## Rh–6H-SiC (000-1) interface
ML-r²SCAN with HSE06 band edges results
remark: this method failed a lab check
electron barrier: 1.06 eV

## Mg3GeS4 (Pmm2, No. 25)
ML-hybrid DFT (HSE06) results
electronic permittivity: 6.10

## C10H8N4O3S (P21, No. 4)
ML-r²SCAN+rVV10 results
energy of formation: -0.09 eV/atom

## Hf4Ta2Mo4Sn3 (Pmmm)
ML-DFT (r2SCAN) results
bulk modulus: 166 GPa

## amorphous B-Al-P-O (cation ratio B:Al:P = 78:12:10)
ML-r²SCAN with HSE06's shift results
remark: a learned potential made the glass; this method failed a lab check
predicted Tauc gap: 7.72 eV

## monolayer WSSe (S side down) on Sn(101)
ML-r²SCAN+rVV10 results
unrelaxed work of separation: 0.36 J/m²

## Mg2RuSi2 (C2/m), (101) surface
ML-r²SCAN+rVV10 results
work function: 3.91 eV

## LaRu2 on AlGaN2(0001)
ML-r²SCAN with HSE06 band edges results
remark: this method failed a lab check
electron barrier: 0.77 eV

## orthorhombic SrCaSi (100) covered by cubic ThN (100)
ML-r²SCAN+rVV10 with HSE06 band edges results
remark: this method failed a lab check
electron barrier: 0.09 eV

## SiRb15Se16S8 (P21/m, No. 11)
ML-r²SCAN+rVV10 results
bulk modulus: 16.3 GPa

## K5Rb5Cd5I8Cl12 (C2)
ML-DFT (r2SCAN) results
bulk modulus: 11.6 GPa

## Mo3P–ZnO (0001) interface
ML-r²SCAN with HSE06 band edges results
remark: this method failed a lab check
electron barrier: -0.31 eV

## Na2ZnIn2S5 (C2, No. 5), (20-1) surface
ML-DFT (r2SCAN) results
surface energy: 0.46 J/m2

## OYZn (P63/mmc, No. 194)
ML-DFT (r2SCAN) results
bulk modulus: 98 GPa

## Hg2TeO3 (Pma2, No. 28), (110) surface
ML-DFT (r2SCAN) results
surface energy: 0.23 J/m2

## amorphous (Ta0.66P0.34)2O5
ML-r²SCAN with HSE06's shift results
remark: a learned potential made the glass; this method failed a lab check
predicted Tauc gap: 4.74 eV